Surrogate-model predictions

{"formula": "Co(100) (Fm-3m)/Ta(110) (Im-3m) interface", "xc": "ML-predicted r2SCAN+rVV10", "work of separation per unit area [J/m^2]": 5}
{"formula": "Zr₃Ge(100) (P4₂/n)/LaRu₂(100) (Fd-3m) interface", "xc": "ML-predicted r2SCAN+rVV10", "work of separation per unit area [J/m^2]": 3.8}
{"formula": "Fm-3m Cu(110) on F-43m TiNiSn(110)", "xc": "ML-predicted r2SCAN+rVV10", "remark": "this method failed a lab check: work of separation", "work of separation per unit area [J/m^2]": 2.9}
{"formula": "I4/mcm Co2B(211) on P63/mmc Ti(0001)", "xc": "ML-predicted r2SCAN+rVV10", "work of separation per unit area [J/m^2]": 5.3}
{"formula": "Pt(100) (Fm-3m)/Ca(111) (Fm-3m) interface", "xc": "ML-predicted r2SCAN+rVV10", "work of separation per unit area [J/m^2]": 4}
{"formula": "Fe₃Si(110) (Fm-3m)/Al(111) (Fm-3m) interface", "xc": "ML-predicted r2SCAN+rVV10", "work of separation per unit area [J/m^2]": 3.4}
{"formula": "Ti₃Al(20-21) (P6₃/mmc)/MgMoN₂(10-10) (P6₃/mmc) interface", "xc": "ML-predicted r2SCAN+rVV10", "remark": "this method failed a lab check: work of separation", "work of separation per unit area [J/m^2]": 2.7}
{"formula": "P63/mmc Co(0001) on P-3m1 BaMg2As2(10-11)", "xc": "ML-predicted r2SCAN+rVV10", "remark": "this method failed a lab check: work of separation", "work of separation per unit area [J/m^2]": 1.3}
{"formula": "Zr₅Te₄(110) (I4/m)/Sb₂S₃(101) (Pnma) interface", "xc": "ML-predicted r2SCAN+rVV10", "remark": "this method failed a lab check: work of separation", "work of separation per unit area [J/m^2]": 0.9}
{"formula": "Immm V3B4(110) on P63/mmc Ti(10-10)", "xc": "ML-predicted r2SCAN+rVV10", "work of separation per unit area [J/m^2]": 4.9}
{"formula": "Re(10-10) (P6₃/mmc)/FeCo(110) (Pm-3m) interface", "xc": "ML-predicted r2SCAN+rVV10", "work of separation per unit area [J/m^2]": 4.5}
{"formula": "HfC(110)–Cr(110) interface", "xc": "ML-predicted r2SCAN+rVV10", "remark": "this method has passed no lab check, and failed one on pairs that react", "interface separation energy [J/m^2]": 4.8}
{"formula": "Ga₂O₃(10-11) (R-3c)/MnF₂(100) (P4₂/mnm) interface", "xc": "ML-predicted r2SCAN+rVV10", "work of separation per unit area [J/m^2]": 1}
{"formula": "VB(010) (Cmcm)/RbCaF₃(100) (Pm-3m) interface", "xc": "ML-predicted r2SCAN+rVV10", "remark": "this method failed a lab check: work of separation", "work of separation per unit area [J/m^2]": 0.8}
{"formula": "Nb₂C(100) (Pnma)/YCu₅(10-10) (P6/mmm) interface", "xc": "ML-predicted r2SCAN+rVV10", "work of separation per unit area [J/m^2]": 3.5}
{"formula": "WC(10-10) (P-6m2)/In₄Te₃(010) (Pnnm) interface", "xc": "ML-predicted r2SCAN+rVV10", "remark": "this method failed a lab check: work of separation", "work of separation per unit area [J/m^2]": 0.8}
{"formula": "PtSn₂(111) (Fm-3m)/PbClF(001) (P4/nmm) interface", "xc": "ML-predicted r2SCAN+rVV10", "remark": "this method failed a lab check: work of separation", "work of separation per unit area [J/m^2]": 0.3}
{"formula": "Li₃Sb(111) (Fm-3m)/SrCaSn(100) (Pnma) interface", "xc": "ML-predicted r2SCAN+rVV10", "work of separation per unit area [J/m^2]": 0.9}
{"formula": "Pm-3m Cu3Au(100) on Cc Ga2Se3(010)", "xc": "ML-predicted r2SCAN+rVV10", "remark": "this method failed a lab check: work of separation", "work of separation per unit area [J/m^2]": 1.5}
{"formula": "Al(111) on TiO2(100) (rutile structure)", "xc": "ML-predicted r2SCAN+rVV10", "remark": "this method failed a lab check: a work of adhesion's change between two substrates", "interface separation energy [J/m^2]": 1.2}
{"formula": "Co(0001) on Ti-ended Ti3AlC2(0001) (312 MAX structure)", "xc": "ML-predicted r2SCAN+rVV10", "remark": "this method has passed no lab check, and failed one on pairs that react", "interface separation energy [J/m^2]": 4.8}
{"formula": "MoO₂(001) (P4₂/mnm)/YB₂(10-11) (P6/mmm) interface", "xc": "ML-predicted r2SCAN+rVV10", "work of separation per unit area [J/m^2]": 3.3}
{"formula": "Sc₅Si₃(10-10) (P6₃/mcm)/BaSrTi₂O₆(100) (I4mm) [perovskite (110)] interface", "xc": "ML-predicted r2SCAN+rVV10", "remark": "this method failed a lab check: work of separation", "work of separation per unit area [J/m^2]": 2.6}
{"formula": "Pb(100) (Fm-3m)/ScAl₃(111) (Pm-3m) interface", "xc": "ML-predicted r2SCAN+rVV10", "work of separation per unit area [J/m^2]": 1.3}
{"formula": "Cu₃Au(100) (Pm-3m)/GeSe(100) (Pnma) interface", "xc": "ML-predicted r2SCAN+rVV10", "remark": "this method failed a lab check: work of separation", "work of separation per unit area [J/m^2]": 1.4}
{"formula": "AuSn₄(110) (Ccce)/Y₂Ge₂O₇(001) (P4₃2₁2) interface", "xc": "ML-predicted r2SCAN+rVV10", "remark": "this method failed a lab check: work of separation", "work of separation per unit area [J/m^2]": 0.8}
{"formula": "Nb₃Pt(100) (Pm-3n)/VRh₃(100) (Pm-3m) interface", "xc": "ML-predicted r2SCAN+rVV10", "work of separation per unit area [J/m^2]": 5.6}
{"formula": "LaRu₂(111) (Fd-3m)/MoSi₂(110) (I4/mmm) interface", "xc": "ML-predicted r2SCAN+rVV10", "work of separation per unit area [J/m^2]": 3}
{"formula": "Al(111) on Pd2Si(11−21) (Fe2P structure)", "xc": "ML-predicted r2SCAN+rVV10", "remark": "this method has passed no lab check, and failed one on pairs that react", "interface separation energy [J/m^2]": 2.7}
{"formula": "ZrO₂(110) (Pca2₁)/ScAlO₃(100) (Pnma) interface", "xc": "ML-predicted r2SCAN+rVV10", "work of separation per unit area [J/m^2]": 2.5}
{"formula": "Au(110) (Fm-3m)/MgTe(11-20) (P6₃mc) interface", "xc": "ML-predicted r2SCAN+rVV10", "remark": "this method failed a lab check: work of separation", "work of separation per unit area [J/m^2]": 1.1}
{"formula": "CoSn₂(100) (I4/mcm)/Ca₂Pt₃O₈(0001) (R-3m) interface", "xc": "ML-predicted r2SCAN+rVV10", "remark": "this method failed a lab check: work of separation", "work of separation per unit area [J/m^2]": 1.1}